Machine-learning estimates, not calculations

Calculations on Ni2In3(0001) (P-3m1)/Y4C5(010) (Pbam) with ML-r2SCAN+rVV10 yield a work of interfacial separation of 2.26 J m⁻². Calculations on NbRh3(110) (Pm-3m)/MoS2(0001) (P6_3/mmc) with ML-r2SCAN+rVV10 (remark: this method failed a lab check: work of separation) yield a work of interfacial separation of 1.82 J m⁻². Calculations on YB12(111) (Fm-3m)/SrMg2N2(0001) (P-3m1) with ML-r2SCAN+rVV10 (remark: this method failed a lab check: work of separation) yield a work of interfacial separation of 1.95 J m⁻². Calculations on NbAs2(20-1) (C2/m)/Nb3S4(11-20) (P6_3/m) with ML-r2SCAN+rVV10 yield a work of interfacial separation of 1.03 J m⁻². Calculations on Zr2Si(101) (I4/mcm)/HfZrO4(110) (P-1) [baddeleyite (110)] with ML-r2SCAN+rVV10 (remark: this method failed a lab check: work of separation) yield a work of interfacial separation of 2.12 J m⁻². With ML-r2SCAN+rVV10, we obtain for TiAl(110) (P4/mmm)/Ba2NF(10-14) (R-3m) (remark: this method failed a lab check: work of separation) a work of interfacial separation of 1.76 J m⁻². With ML-r2SCAN+rVV10, we obtain for Nb3Te(110) (Pm-3n)/Si3Ge(112) (P-4m2) [diamond structure (110)] (remark: this method failed a lab check: work of separation) a work of interfacial separation of 4.59 J m⁻². With ML-r2SCAN+rVV10, we obtain for MnPt(001) (P4/mmm)/HgCdTe2(001) (P-4m2) [zincblende (100)] (remark: this method failed a lab check: work of separation) a work of interfacial separation of 1.46 J m⁻². With ML-r2SCAN+rVV10, we obtain for NbGa3(101) (I4/mmm)/GaSb(110) (F-43m) (remark: this method failed a lab check: work of separation) a work of interfacial separation of 1.58 J m⁻². Calculations on TiSi(001) (Pnma)/MgPSe3(0001) (R-3) with ML-r2SCAN+rVV10 (remark: this method failed a lab check: work of separation) yield a work of interfacial separation of 0.73 J m⁻². Calculations on Sb(0001) (R-3m)/CdS(11-20) (P6_3mc) with ML-r2SCAN+rVV10 (remark: this method failed a lab check: work of separation) yield a work of interfacial separation of 0.29 J m⁻². With ML-r2SCAN+rVV10, we obtain for La(111) on HfGeO4(112) (scheelite structure) (remark: this method failed a lab check: a work of adhesion's change between two substrates) a work of separation (WoS) of 2.84 J m⁻².